These calculated values have been blurred a little, so none is exact.

Note on Al in the Ta matrix (T = 800 K): ΔG$_{seg}$ at grain boundaries with approximate r²SCAN is about -0.7 eV.
Checked the approximate r²SCAN energy barrier for migration within the (0 0 1) plane for Zn-vacancy-assisted migration of Zn-site Si in wurtzite zinc oxide (q = 0) and got about 2.31 eV.
Here the complex binding energy for neutral pair from neutral constituents (positive if bound) for Te on P's site next to a vacancy of P in zinc-blende GaP (F-43m) (remark: Te_P–v_P can rearrange into a lower defect; v_P can rearrange into a lower defect) is given by approximate HSE06 as about 1.4 eV.
For Ni in Ti at 550 K, the segregation energy at the most favourable site expected from approximate r²SCAN is -1.09 eV.
The complex binding energy for neutral pair from neutral constituents (positive if bound) that approximate HSE06 assigns to the Zn-Al pair ($\mathrm{Zn_{Sn}}$–$\mathrm{Al_{Sn}}$) in rutile tin dioxide (P4$_{2}$/mnm, No. 136) (remark: the host may rearrange around Al_Sn–Zn_Sn(0)) is 1.41 eV.
Modelling Pm-3m LuPd(100) on Pbca ZnAs(100) (remark: this method failed a lab check: a barrier's change between two metals on one substrate) with approximate r²SCAN+rVV10 with HSE06 band edges, one finds that the Schottky barrier to the conduction band is 0.5 eV.
The approximate r²SCAN value of the activation barrier for 3D migration (upper bound) for interstitial P ($\mathrm{P_{i}}$) diffusion in ordered zinc-blende In$_{0.5}$Ga$_{0.5}$As (q = +1) is about 0.61 eV.
Within approximate HSE06, the segregation energy E$_{seg}$ from the In$_{0.25}$Ga$_{0.75}$N interior for antimony occupying the nitrogen site at the boundary between the In$_{0.25}$Ga$_{0.75}$N layer and the underlying GaN(0001) (2.85×10¹⁴/cm²) comes to -0.2 eV.
Within the approximate r²SCAN approximation, the maximum saddle-point energy of jumps in which the solute moves for Co-vacancy-assisted migration of Co-site Mn in hcp cobalt takes the value about 0.4 eV.
Entry for the Mg-Ca pair ($\mathrm{Mg_{Ga}}$–$\mathrm{Ca_{Ga}}$) in β-gallium oxide (C2/m, No. 12): approximate HSE06 complex binding energy for neutral pair from neutral constituents (positive if bound) = 0.21 eV.
For the C-C pair ($\mathrm{C_{i}}$–$\mathrm{C_{Si}}$) in 4H-silicon carbide, approximate HSE06 gives the acceptor level (0/-) above E$_{v}$ as 2.78 eV.
As for As migration by the interstitial mechanism in ZnSe (F-43m, zinc-blende, charge +1), the three-dimensional migration energy with approximate HSE06 comes out at 1.09 eV.
The entry for interstitial Ta ($\mathrm{Ta_{i}}$) diffusion in zircon-type hafnium silicate (q = +5) records the approximate r²SCAN migration barrier along [0 0 1] as about 1.40 eV.
We report the approximate HSE06 complex binding energy for neutral pair from neutral constituents (positive if bound) for F on O's site next to a vacancy of O in monoclinic HfO2 (P21/c) as about 0.2 eV.
